| crystal | space group | system | functional | remark | result |
|---|---|---|---|---|---|
| Cs2CuU3O12 | C2/m | - | ML-r²SCAN | - | E_coh per atom 5.73 eV/atom |
| cubic ScMo₃B₈ | Im3̄m | - | ML-r²SCAN | - | solar-weighted absorptance of an optically thick sample 38.1 % |
| amorphous Mg₀.₈₂B₀.₀₉Ca₀.₀₉O₁.₀₄ | - | - | ML-r²SCAN+rVV10 | a learned potential made the glass | mean number of nearest neighbours around a cation 4.65 |
| orthorhombic Ba₃As₄ | Fdd2 | 300 K | ML-r²SCAN+rVV10 | - | percentage contribution of tunneling to thermal conductivity 9.8 |
| hexagonal Sc₁₀Zn₁₈Ge₅Pd₂₇ | P6̄m2 | - | ML-r²SCAN | - | transverse contraction ratio 0.363 |
| tetragonal Ba₂CuAu₄Sn₃ | P4̄m2 | - | ML-r²SCAN | - | unscreened Drude plasma energy 4.14 eV |
| orthorhombic V₅NiRu₆ | Immm | - | ML-r²SCAN | - | total magnetic moment per atom 0.035 μ_B/atom |
| orthorhombic Mn₄Fe₂P₃ | Amm2 | - | ML-r²SCAN | - | product of bulk resistivity and mean free path (ρ0λ) along the optimal axis 18.2 ×10⁻¹⁶ Ω m² |
| InSnSe2Br | P21/m | - | ML-r²SCAN+rVV10 shifted to the HSE06 gap | - | coefficient of direct absorption for 589 nm light 3.0 per μm |
| trigonal AgCaAlF₆ | P3̄1c | - | ML-r²SCAN+U and HSE06 | - | max. polar LO freq. 665 cm^-1 |
| hexagonal YAlGeO | P6₃mc | - | ML-r²SCAN | - | r2SCAN gap without SOC 0.78 eV |
| Ge20H24N2O14Rb2 | P-1 | - | ML-r²SCAN+rVV10 | - | single-crystal elastic constant C13 9 GPa |
| rhombohedral Na₂Hg(SO₃)₂ | R3̄m | - | ML-r²SCAN shifted to the HSE06 gap | - | double refraction for 589 nm light 0.166 |
| Sr5Sn3Ti2O15 | Cmm2 | - | ML-r²SCAN shifted to the HSE06 gap | - | Abbe number (νd) 31.4 |
| jacutingaite-type HgPd₂Se₃ | - | - | ML-PBEsol | - | Young modulus 53 GPa |
| Cr4AuPt5 | P4/mmm | - | ML-r²SCAN | - | heat of formation with spin-orbit effects included -0.35 eV/atom |
| Mg2Sc2Se5 | C222 | at 300 K | ML-r²SCAN | - | thermal diffusivity due to phonons 1.99 mm²/s |
| orthorhombic Al₃Zn₁₅Pt₂Au₁₅ | Cmcm | - | ML-r²SCAN | - | DOS at EF with SOC 0.254 per eV per atom |
| trigonal Ba₆RhAu | P3̄1c | - | ML-r²SCAN | - | intensity reflection coefficient at 450 nm 44.6 % |
| orthorhombic Zn(NH₂)Br | Pmma | - | ML-r²SCAN+rVV10 shifted to the HSE06 gap | - | direct-transition absorption onset at α = 10 × 10⁴ cm⁻¹ 5.92 eV |
| monoclinic SrIn₂Cl₈ | C2/m | - | ML-r²SCAN shifted to the HSE06 gap | - | Abbe number (νd) 34.8 |
| orthorhombic PbSn₂TeSe₂ | Pnma | - | ML-r²SCAN+SOC | - | VB spin-splitting coefficient α 0.0000 eV Å |
| orthorhombic Sr₂Zr | Pnma | - | ML-r²SCAN | - | imaginary dielectric function ε2 (interband only) at 1.5 eV 20.1 |
| tetragonal La₄Ho₆Zn₁₃Ga₃ | P4̄m2 | - | ML-r²SCAN | - | imaginary dielectric function ε2 (interband only) at 1.25 eV 33.5 |